Neural-network predictions for possibly hypothetical materials:

A Sc-on-Te antisite defect in Sc2Ge2Te5 (Pm, monoclinic) was studied in ML-HSE06 hybrid DFT (remark: further charges may be stable), where its E_c − ε(+1/0) equals 0.31 eV.